Within ML-DFT-r2SCAN, amorphous Al58Si36Ta6 oxide (remark: a learned potential made the glass) is found to have an estimated electronic gap counting tail states of 4.23 eV.
Within ML-DFT-HSE06, a-Si0.6Mg0.36Ti0.04O1.64 (remark: a learned potential made the glass) is found to have an estimated electronic gap counting tail states of 4.73 eV.
a-Ga0.3As0.24Se0.46 was studied in ML-r²SCAN+D3 (remark: a learned potential made the glass), where its estimated bandgap without tail states equals 1.79 eV.
Within ML-DFT-HSE06, a-Ge0.23Sb0.26Te0.38Se0.13 (remark: a learned potential made the glass) is found to have an estimated bandgap without tail states of 1.30 eV.
a-Ge0.14Sb0.2Te0.66 was studied in ML-r²SCAN+D3 (remark: a learned potential made the glass), where its estimated bandgap without tail states equals 0.92 eV.
Within ML-DFT-HSE06, amorphous silicon magnesium scandium oxynitride (Mg/(Si+Mg+Sc) = 0.17, Sc/(Si+Mg+Sc) = 0.07, N/(N+O) = 0.21) (remark: a learned potential made the glass) is found to have an estimated electronic gap counting tail states of 4.55 eV.
amorphous As45Si11S44 was studied in ML-DFT-HSE06 (remark: a learned potential made the glass), where its estimated bandgap without tail states equals 2.45 eV.
amorphous Al69Si24Ti7 oxide was studied in ML-DFT-HSE06 (remark: a learned potential made the glass), where its estimated electronic gap counting tail states equals 4.57 eV.